Compound; Theory; Remark; Schottky barrier to the conduction band [eV]
ruthenium(11-20)/ML lead iodide; ML-r2SCAN+rVV10 with HSE06 band edges; this method failed a lab check; 0.65
niobium disulfide/ML zirconium triselenide; ML-r2SCAN+rVV10 with HSE06 band edges; this method failed a lab check; 1.13
monolayer SnSe2 on RuAl(110); ML-r2SCAN+rVV10 with HSE06 band edges; this method failed a lab check; 0.35
monolayer PdS2 on TaN(100); ML-r2SCAN+rVV10 with HSE06 band edges; this method failed a lab check; 0.97
palladium(100)/ML α-In2Se3 (octahedral indium down); ML-r2SCAN+rVV10 with HSE06 band edges; this method failed a lab check; -0.15
ruthenium(10-10)/ML WSSe (S side down); ML-r2SCAN+rVV10 with HSE06 band edges; this method failed a lab check; 0.71
aluminum(100)/ML hafnium disulfide; ML-r2SCAN+rVV10 with HSE06 band edges; this method failed a lab check; 0.31
nickel(100)/ML indium monoselenide; ML-r2SCAN+rVV10 with HSE06 band edges; this method failed a lab check; 0.58